the Ba8Zn3HgBr24 (10-17) surface (No. 146) (from the bulk band edges) was studied in ML-hybrid DFT (HSE06), where its ionization potential equals 7.2 eV.